Surrogate-model predictions

- Sr2NBr (0001) with a hexagonal La (0001) overlayer: surrogate r²SCAN+rVV10 (remark: this method failed a lab check: work of separation) work of separation 0.92 J/m²
- Na (111) with a NiSb2 (010) overlayer: surrogate r²SCAN+rVV10 work of separation 1.45 J/m²
- Co2MnSi (110) with a TiTc (111) overlayer: surrogate r²SCAN+rVV10 work of separation 4.17 J/m²
- Mo (110) on top of Sr-terminated SrMoO3 (001) (cubic perovskite type): surrogate r²SCAN+rVV10 (remark: this method has passed no lab check, and failed one on pairs that react) work of separation 1.29 J/m²